| Compound | Symmetry | System | Functional | Remark | (+/0) donor level above the valence band [eV] |
|---|---|---|---|---|---|
| La₁₄Bi₂H₁₆C₉O₂₈ | #23 | Sb_La | ML-HSE | further charges may be stable | 0.6 |